Machine-learning estimates for possibly hypothetical materials (not simulated directly)

ML-r2SCAN run on rhombohedral Ba3Ga2(HPO3)6 [R-3] finished: αe = 3.54